Estimated by a model fitted to DFT

SrO (001) (rock salt type)/Be (0001) interface / ML-r2SCAN+rVV10 (remark: this method failed a lab check: a work of adhesion's change between two substrates) / ideal work of separation (W_sep) 0.75 J m⁻²